Surrogate-model predictions for possibly hypothetical materials (not first-principles results)

## W(100)/single-layer GaSe contact
ML-r2SCAN+rVV10 results
Wad (unrelaxed): 4.58 J m-2

## melt-quenched amorphous germanium-arsenic-antimony (36 at.% Ge, 41 at.% As and 23 at.% Sb)
ML-DFT (r2SCAN) results
remark: a learned potential made the glass
static relative permittivity εr: 25.8

## melt-quenched amorphous Te22.1Bi13.5O64.4
ML-r2SCAN+rVV10 results
remark: a learned potential made the glass
ΔEf: -1.20 eV atom⁻¹

## amorphous Ge18Te69S13
ML-r2SCAN+D3 results
remark: a learned potential made the glass
estimated bandgap without tail states: 1.04 eV